Estimates, from a fitted model

Columns: ML-estimated band gap [electron volts]; ML-estimated Debye θ [kelvins]; ML-estimated electronic dielectric constant
TlP4O10: 5.8, 320, 2.67
Ba0.76Mg0.24Se: 3.0, 210, 5.1
CH6GaCl4N3: 4.8, 230, 2.67
Eu1.83Ta3Nb12O32: 0.43, 480, 8.6
Cr0.8Pb0.2Cl3: 2.2, 200, 3.92
CsBi2O6: 1.7, 220, 4.20
Mg3Ba4H14: 3.5, 360, 4.24
Bi9Ag3Cs4S17: 1.0, 180, 10.1
Zn0.9218Cd0.0802S0.97Sb0.028: 3.2, 330, 5.2
AlIn3Sb4: 0.63, 220, 13.2
ZrCu3Se4: 1.6, 230, 7.2
Cd3K2Ge2S8: 2.9, 210, 4.63
Cu1.17Na0.83HgSnS4: 1.2, 220, 7.0
SmAgPbS3: 1.7, 210, 8.3
PbTe0.55Se0.35S0.085O0.015: 0.33, 170, 24.8
CuLi3Ta2Se12: 1.1, 200, 7.3
NaTaDy2O6: 4.7, 400, 3.91
InGePSe: 1.1, 220, 9.4
Ho0.7Gd0.3TaO4: 5.1, 410, 4.43
BaTbAgSe3: 2.1, 210, 6.5
Gd0.9Er0.1B3O6: 6.8, 590, 3.07
Ta0.5Nb0.5NaSe2O7: 3.8, 320, 3.90
PrSBiSeO: 0.55, 220, 12.6
CsNdSe2: 2.9, 200, 5.1
W2BiNiS8: 1.0, 240, 11.8
Sn3Mg3Cs6Rb2Se13: 2.2, 140, 4.11
Ho3K4Lu3O11: 5.4, 360, 3.38
Cu0.81Zn0.19NbO3: 1.8, 400, 5.7
SbS0.5O0.5I (Pnma): 1.9, 150, 7.4
CuInS0.64Se1.36: 1.1, 240, 7.8
Rb0.7Ag0.3Cl (Fm-3m): 4.6, 160, 2.58
AsTeI: 1.3, 150, 12.9